Estimated by a model fitted to DFT

Crystal & Theory & Remark & Work of separation [J/m²] \\
\hline
CoAl(110)/SrO-terminated SrTiO₃(001) interface & ML-predicted r²SCAN+rVV10 & this method failed a lab check: a work of adhesion's change between two substrates & 0.84 \\
rhombohedral Pt₂Te₃(0001) on a cubic RuAl(100) substrate & ML-predicted r²SCAN+rVV10 & - & 2.52 \\
cubic PbS(100) on a rhombohedral RbHoO₂(0001) substrate & ML-predicted r²SCAN+rVV10 & - & 0.26 \\
P4/nmm TaMoN(001) on R-3m RbLaSe2(10-14) & ML-predicted r²SCAN+rVV10 & this method failed a lab check: work of separation & 0.86 \\
Fm-3m Au(110) on Pnma PtSi(100) & ML-predicted r²SCAN+rVV10 & - & 2.58 \\
cubic Au(100) on a cubic TiIr₃(110) substrate & ML-predicted r²SCAN+rVV10 & - & 3.64 \\
cubic RbF(100) on an orthorhombic BaZnOS(010) substrate & ML-predicted r²SCAN+rVV10 & - & 0.35 \\
tetragonal Ta₂Si(101) on a cubic Ag(110) substrate & ML-predicted r²SCAN+rVV10 & - & 2.57 \\
Fm-3m Pd(111) on Pmc21 InGaN2(010) [wurtzite (10-10)] & ML-predicted r²SCAN+rVV10 & this method failed a lab check: work of separation & 2.65 \\
Cmcm TaB(111) on Pnma PdSi(011) & ML-predicted r²SCAN+rVV10 & - & 3.48 \\
orthorhombic Cu₂SnTe₃(121) on a cubic GaN(110) substrate & ML-predicted r²SCAN+rVV10 & this method failed a lab check: work of separation & 0.77 \\
cubic SrTl(110) on a tetragonal ZnGa₂Te₄(100) substrate & ML-predicted r²SCAN+rVV10 & this method failed a lab check: work of separation & 1.14 \\